Properties predicted by machine learning for real and hypothetical materials

According to ML-r²SCAN+rVV10, C14H14CoOs2O8 (P-1) has a predicted bandgap of 1.56 eV.
According to ML-r2SCAN, PtGa$_2$Si (P6$_3$/mmc) has a resistivity ρ at 300 K of 20.0 μΩ-cm.
According to ML-r²SCAN+rVV10, C13H14N2O3S (P-1) has a valence-band hole effective mass of 10.1 m₀.
At the ML-r²SCAN+rVV10 level, Bi$_2$Cs$_8$Te (Immm) (remark: without LO-TO splitting) shows a highest phonon wavenumber at q = 0 (without LO–TO splitting) of 121 1/cm.
At the ML-r²SCAN+rVV10 level, LaBiSnS5 (P2/m) (remark: without LO-TO splitting) shows a highest phonon wavenumber at q = 0 (without LO–TO splitting) of 327 1/cm.
According to ML-r²SCAN+rVV10 on a learned potential's paths, V$_{In}$ migration in AlIn$_3$As$_4$ (P$\bar{4}$3m) (ion charge: 3, path: the easiest) has a migration energy of 1.54 eV.
At the ML-HSE06 level, N on O's site in SrCa2O3 (P-3m1) (remark: further charges may be stable) shows a trap level E$_t$ − E$_v$ (+/0) of 1.11 eV.
At the ML-r2SCAN level, Cd$_{13}$Cr$_2$Si$_2$S$_{20}$ (P4$_2$/mcm) shows a compression modulus of 60 GPa.